Surrogate-model predictions

hexagonal Ni3N(11-21) on a cubic PaAs(100) substrate
functional: ML-estimated r2SCAN+rVV10
work of separation: 2.99 J/m²

rhombohedral NaHoS2(10-14) on an orthorhombic SrZrO3(010) substrate
functional: ML-estimated r2SCAN+rVV10
work of separation: 1.51 J/m²

Fd-3m LuIr2(100) on Pm-3m Fe4N(100)
functional: ML-estimated r2SCAN+rVV10
work of separation: 5.08 J/m²

orthorhombic Ga(001) on a tetragonal MoSi2(001) substrate
functional: ML-estimated r2SCAN+rVV10
work of separation: 1.78 J/m²

cubic Ti3AlC(111) on a cubic Ag(111) substrate
functional: ML-estimated r2SCAN+rVV10
work of separation: 3.08 J/m²

orthorhombic TiB(001) on a hexagonal CdSe(10-10) substrate
functional: ML-estimated r2SCAN+rVV10
remark: this method failed a lab check: work of separation
work of separation: 1.91 J/m²

hexagonal Lu(10-11) on a hexagonal ScB2(0001) substrate
functional: ML-estimated r2SCAN+rVV10
work of separation: 5.38 J/m²

orthorhombic BeO2H2(001) on a tetragonal Cs2HgO2(001) substrate
functional: ML-estimated r2SCAN+rVV10
work of separation: 0.52 J/m²

hexagonal Ti3AlC2(0001) on a cubic InP(111)B substrate
functional: ML-estimated r2SCAN+rVV10
remark: this method failed a lab check: work of separation
work of separation: 3.66 J/m²

hexagonal YSi2(11-20) on a cubic K2PtCl6(111) substrate
functional: ML-estimated r2SCAN+rVV10
remark: this method failed a lab check: work of separation
work of separation: 0.68 J/m²

cubic Co2FeAl(111) on a hexagonal YSi2(10-10) substrate
functional: ML-estimated r2SCAN+rVV10
work of separation: 4.08 J/m²

hexagonal Hf2S(0001) on a cubic Ni3Si(111) substrate
functional: ML-estimated r2SCAN+rVV10
work of separation: 4.68 J/m²

tetragonal NdOBr(001) on a cubic LiF(100) substrate
functional: ML-estimated r2SCAN+rVV10
work of separation: 0.21 J/m²

Im-3m V(110) on P3121 IrGe4(0001)
functional: ML-estimated r2SCAN+rVV10
work of separation: 3.96 J/m²

F-43m AlAs(110) on Pnma LaFeO3(110)
functional: ML-estimated r2SCAN+rVV10
work of separation: 1.56 J/m²

cubic Cr3Si(111) on a hexagonal InN(0001)A substrate
functional: ML-estimated r2SCAN+rVV10
remark: this method failed a lab check: work of separation
work of separation: 3.64 J/m²